* hexagonal MoP(10-11)/rhombohedral AgScO2(01-12) stack: ML-r2SCAN+rVV10 with HSE06 band edges (remark: this method failed a lab check) ΦBn 1.21 eV
* Cu(001) on top of corundum-type In2O3(0001): ML-r2SCAN+rVV10 with HSE06 band edges ΦBn -0.30 eV
* orthorhombic niobium vanadium nitride (Nb5V2N8) in Cmcm, (1 0 0) slab: ML-DFT-r2SCAN r2SCAN-calculated fluorine adsorption energy ΔE_F -2.08 eV
* hexagonal yttrium indium sulfide (YInS3) in P63cm: ML-r2SCAN+rVV10, without spin-orbit coupling, over all directions me* 0.48 m0
* monoclinic Sb2O5 in P21/m, Sb vacancy (V_Sb): ML-DFT-HSE06 (remark: further charges may be stable) acceptor level (0/−1) above Ev 1.89 eV
* Pca21 Bi2MoO6(110) on P-4m2 Si3Ge(112) [diamond structure (110)]: ML-r2SCAN+rVV10 with HSE06 band edges barrier height for holes going from Bi2MoO6 to Si3Ge -2.67 eV
* cubic AlP(110) grown on fcc Ni(111), lattice match 2: ML-r2SCAN+rVV10 (remark: this method failed a lab check) ideal work of separation 2.68 J/m²
* rhombohedral MnRu2SiO6 in R3, at T = 300 K: ML-r2SCAN+U monoisotopic lattice thermal conductivity 13.9 W/(m·K)
* orthorhombic gadolinium tin oxide (Gd2Sn2O7) in Cmc21, (1 0 0) slab: ML-DFT-r2SCAN E_surf 1.33 J/m²
* Gd3Si5 contact on CdTe(001): ML-DFT-r2SCAN interface energy per unit area -0.06 J/m²
* tetragonal copper nickel aluminum oxide (CuNi14AlO16) in P4/mmm: ML-DFT-r2SCAN shear modulus of elasticity 99 GPa
* IrTe2 contact on GaN(000-1): ML-r2SCAN with HSE06 band edges (remark: this method failed a lab check) ΦBn 2.31 eV